Machine-learning estimates:

1. K0.5Na0.5TaO3/K0.5Na0.5SbO3 heterojunction on CaHf0.75Ti0.25O3(001): an ML model of a dielectric-dependent hybrid+SOC (remark: this method failed a lab check) conduction band offset ΔEc (positive if lower in K0.5Na0.5TaO3) -1.95 eV
2. β-Al0.5In0.5GaO3/β-Al0.25In0.5Ga1.25O3 heterojunction on β-Ga2O3(010): an ML model of a dielectric-dependent hybrid+SOC (remark: this method failed a lab check) conduction band offset ΔEc (positive if lower in β-Al0.5In0.5GaO3) -0.19 eV
3. KTa0.25Nb0.75O3/La0.5Y0.5ScO3 on PrScO3(001): an ML model of a dielectric-dependent hybrid+SOC (remark: this method failed a lab check) conduction band offset ΔEc (positive if lower in KTa0.25Nb0.75O3) 3.13 eV
4. CaSnO3/PbHf0.25Sn0.75O3 heterojunction on KNb0.25Sb0.75O3(001): an ML model of a dielectric-dependent hybrid+SOC (remark: this method failed a lab check) conduction band offset ΔEc (positive if lower in CaSnO3) -0.30 eV
5. BiInO3/LaSc0.25Y0.75O3 heterojunction on LaInO3(001): an ML model of a dielectric-dependent hybrid+SOC (remark: this method failed a lab check) conduction band offset ΔEc (positive if lower in BiInO3) 2.58 eV
6. K0.5Ag0.5NbO3/Sr0.5Pb0.5Sn0.5Ti0.5O3 heterojunction on LaAl0.75In0.25O3(001): an ML model of a dielectric-dependent hybrid+SOC (remark: this method failed a lab check) conduction band offset ΔEc (positive if lower in K0.5Ag0.5NbO3) 1.62 eV
7. La0.5Bi0.5Ga0.5Y0.5O3/SrHfO3 on PbHfO3(001): an ML model of a dielectric-dependent hybrid+SOC (remark: this method failed a lab check) conduction band offset ΔEc (positive if lower in La0.5Bi0.5Ga0.5Y0.5O3) 1.53 eV
8. NaNb0.75Sb0.25O3/SrHf0.75Sn0.25O3 on AgNbO3(001): an ML model of a dielectric-dependent hybrid+SOC (remark: this method failed a lab check) conduction band offset ΔEc (positive if lower in NaNb0.75Sb0.25O3) 2.89 eV
9. β-Fe2O3/β-Al0.75In0.25GaO3 on β-Ga2O3(001): an ML model of a dielectric-dependent hybrid+SOC (remark: this method failed a lab check) conduction band offset ΔEc (positive if lower in β-Fe2O3) 0.54 eV
10. SrSnO3/SrHf0.25Ti0.75O3 heterojunction on KTa0.5Nb0.5O3(001): an ML model of a dielectric-dependent hybrid+SOC (remark: this method failed a lab check) conduction band offset ΔEc (positive if lower in SrSnO3) -0.04 eV
11. PbSnO3/K0.5Na0.5TaO3 on PbSnO3(001): an ML model of a dielectric-dependent hybrid+SOC (remark: this method failed a lab check) conduction band offset ΔEc (positive if lower in PbSnO3) 0.14 eV
12. β-(Al0.75Ga0.25)2O3/β-(In0.125Ga0.875)2O3 heterojunction on β-Al0.75Ga1.25O3(001): an ML model of a dielectric-dependent hybrid+SOC (remark: this method failed a lab check) conduction band offset ΔEc (positive if lower in β-Al1.5Ga0.5O3) -1.56 eV
13. β-Al0.75In0.5Ga0.75O3/β-Al0.25Ga1.75O3 on β-Al0.5Ga1.5O3(001): an ML model of a dielectric-dependent hybrid+SOC (remark: this method failed a lab check) conduction band offset ΔEc (positive if lower in β-Al0.75In0.5Ga0.75O3) 0.20 eV
14. BiAlO3/AgTaO3 heterojunction on Ba0.5Pb0.5TiO3(001): an ML model of a dielectric-dependent hybrid+SOC (remark: this method failed a lab check) conduction band offset ΔEc (positive if lower in BiAlO3) 0.56 eV
15. β-Al1.25In0.5Ga0.25O3/β-(Al0.75Ga0.25)2O3 heterojunction on β-Al0.5In0.5GaO3(001): an ML model of a dielectric-dependent hybrid+SOC (remark: this method failed a lab check) conduction band offset ΔEc (positive if lower in β-Al1.25In0.5Ga0.25O3) 0.64 eV
16. LaInO3/La0.5Y0.5ScO3 heterojunction on BaZrO3(001): an ML model of a dielectric-dependent hybrid+SOC (remark: this method failed a lab check) conduction band offset ΔEc (positive if lower in LaInO3) 1.15 eV
17. KNbO3/Ba0.5Pb0.5TiO3 on BaTiO3(001): an ML model of a dielectric-dependent hybrid+SOC (remark: this method failed a lab check) conduction band offset ΔEc (positive if lower in KNbO3) 0.41 eV
18. β-Ga2O3/β-(In0.25Ga0.75)2O3 heterojunction on β-Ga2O3(010): an ML model of a dielectric-dependent hybrid+SOC (remark: this method failed a lab check) conduction band offset ΔEc (positive if lower in β-Ga2O3) -0.51 eV
19. β-(In0.125Ga0.875)2O3/β-Al0.25In0.5Ga1.25O3 heterojunction on β-AlGaO3(−201): an ML model of a dielectric-dependent hybrid+SOC (remark: this method failed a lab check) conduction band offset ΔEc (positive if lower in β-In0.25Ga1.75O3) -0.04 eV
20. PbZr0.5Sn0.5O3/SrHfO3 heterojunction on GdScO3(001): an ML model of a dielectric-dependent hybrid+SOC (remark: this method failed a lab check) conduction band offset ΔEc (positive if lower in PbZr0.5Sn0.5O3) 2.09 eV
21. YGa0.25Lu0.75O3/LaAl0.75Lu0.25O3 heterojunction on SrTiO3(001): an ML model of a dielectric-dependent hybrid+SOC (remark: this method failed a lab check) conduction band offset ΔEc (positive if lower in YGa0.25Lu0.75O3) -0.13 eV
22. PbTiO3/AgTa0.5Nb0.5O3 on NaTaO3(001): an ML model of a dielectric-dependent hybrid+SOC (remark: this method failed a lab check) conduction band offset ΔEc (positive if lower in PbTiO3) -0.18 eV
23. PbTiO3/AgNbO3 heterojunction on GdScO3(001): an ML model of a dielectric-dependent hybrid+SOC (remark: this method failed a lab check) conduction band offset ΔEc (positive if lower in PbTiO3) -0.44 eV
24. PbTiO3/LaAl0.5Lu0.5O3 on La0.5Bi0.5Al0.25In0.75O3(001): an ML model of a dielectric-dependent hybrid+SOC (remark: this method failed a lab check) conduction band offset ΔEc (positive if lower in PbTiO3) 3.28 eV
25. Ba0.5Pb0.5Hf0.25Sn0.75O3/K0.5Ag0.5TaO3 heterojunction on GdScO3(001): an ML model of a dielectric-dependent hybrid+SOC (remark: this method failed a lab check) conduction band offset ΔEc (positive if lower in Ba0.5Pb0.5Hf0.25Sn0.75O3) -0.70 eV
26. BiScO3/AgTa0.5Nb0.5O3 heterojunction on NaTa0.5Nb0.5O3(001): an ML model of a dielectric-dependent hybrid+SOC (remark: this method failed a lab check) conduction band offset ΔEc (positive if lower in BiScO3) -1.07 eV
27. SrSn0.75Ge0.25O3/KTa0.5Sb0.5O3 heterojunction on LaAlO3(001): an ML model of a dielectric-dependent hybrid+SOC (remark: this method failed a lab check) conduction band offset ΔEc (positive if lower in SrSn0.75Ge0.25O3) 0.89 eV
28. PbZr0.25Sn0.75O3/YInO3 heterojunction on LaScO3(001): an ML model of a dielectric-dependent hybrid+SOC (remark: this method failed a lab check) conduction band offset ΔEc (positive if lower in PbZr0.25Sn0.75O3) 0.90 eV
29. PbHf0.75Sn0.25O3/LaScO3 heterojunction on CaZrO3(001): an ML model of a dielectric-dependent hybrid+SOC (remark: this method failed a lab check) conduction band offset ΔEc (positive if lower in PbHf0.75Sn0.25O3) 2.40 eV
30. K0.5Na0.5Ta0.5Sb0.5O3/SrZr0.75Ti0.25O3 on Sr0.5Pb0.5HfO3(001): an ML model of a dielectric-dependent hybrid+SOC (remark: this method failed a lab check) conduction band offset ΔEc (positive if lower in K0.5Na0.5Ta0.5Sb0.5O3) 0.26 eV
31. AgTaO3/KTa0.25Nb0.75O3 heterojunction on KTaO3(001): an ML model of a dielectric-dependent hybrid+SOC (remark: this method failed a lab check) conduction band offset ΔEc (positive if lower in AgTaO3) -0.71 eV
32. BaSn0.25Ti0.75O3/K0.5Na0.5TaO3 heterojunction on SrZr0.5Sn0.5O3(001): an ML model of a dielectric-dependent hybrid+SOC (remark: this method failed a lab check) conduction band offset ΔEc (positive if lower in BaSn0.25Ti0.75O3) 0.24 eV